Every entry in this file is a machine-learned estimate of what the listed functional would return, not a calculated or measured result. Some random noise has been added.

Entry for the Mg2La/Si(111) heterointerface hosting Te on a host lattice site (remark: an idealized interface): ML-r2SCAN segregation energy per atom (most stable interface position minus a position inside the semiconductor) = about -1.93 eV.
The table lists the ML-r2SCAN segregation energy per dopant atom for an interstitial Ti atom in the interfacial region of PtGa2/Si(111) (remark: an idealized interface) as -2.3 eV.
Density functional theory with ML-r2SCAN puts the solute segregation energy (energy with the dopant at its preferred interface site less that with it in the semiconductor) for the Pd_i defect at the Lu3Si5/Si(111) interface (remark: an idealized interface) at about -1.3 eV.
Based on ML-HSE06, the sequential binding energy (energy with which the preformed neutral cluster holds one further neutral interstitial) for a vacant site bordered by three Be in substitutional positions in Si (Fd-3m) after capturing an extra Au atom between lattice sites is estimated at 4.7 eV.
For the pair binding strength (energy by which the neutral pair lies below its separate neutral constituents) for interstitial Au as a nearest neighbour of Bi substituting for C in SiC (P63mc), the ML-HSE06 value is 1.8 eV.
Within the ML-HSE06 approximation, the binding energy for wurtzite ZnO with Mo on the Zn sublattice sitting right next to interstitial Pd (remark: all defects neutral) takes the value 1.5 eV.
In the case of the In_Si substitutional defect at the boundary between Si(001) and a film of Tl (hcp) (remark: an idealized interface), the segregation energy per atom (most stable interface position minus a position inside the semiconductor) from ML-r2SCAN is about -1.6 eV.
For a pair of adjacent defects in diamond comprising Sb on a host lattice site and Hf at a site normally held by C, we find the ML-HSE06 defect binding energy (pair and separate parts all uncharged, positive means bound) to be 0.6 eV.
The ML-HSE06 sequential binding energy (energy with which the preformed neutral cluster holds one further neutral interstitial) for interstitial Mn attached to a vacancy decorated with one Zn on adjacent substitutional sites in Ge (Fd-3m) is 3.2 eV.
Using ML-HSE06, we find that the binding energy (neutral pair relative to its separate neutral parts, positive if bound) for a single P atom replacing Si as a nearest neighbour of a single Mg atom replacing Si in Si is 1.9 eV.
Entry for TiN(001)/ZnTiO3(10-14) (ilmenite structure) with 4.4 N atoms per square nanometre between film and substrate (remark: this method failed a lab check: a work of adhesion's change between two substrates): ML-r2SCAN+rVV10 relaxed separation work (lower of the values for leaving the impurity on the film or on the substrate) = 1.30 J/m².
We report the ML-HSE06 pair binding strength (energy by which the neutral pair lies below its separate neutral constituents) for the nearest-neighbour pair of an extra Li atom between lattice sites and the Sc_i defect in bulk 2H-MoS2 as 1.1 eV.
